# Values estimated by a neural network for materials that may not exist

* tetragonal intermetallic Y3Mg2ZnSn2 [#123]: ML-DFT (r2SCAN) energy of formation -0.56 eV/atom